Properties predicted by machine learning (not first-principles results)

ML-DFT-r2SCAN run on Y₂VS₄ in C2/m finished: bandwidth of the spin-wave dispersion = 45 meV
ML-r2SCAN+U run on NaMnO₃ in Pnma finished: bandwidth of the spin-wave dispersion = 69 meV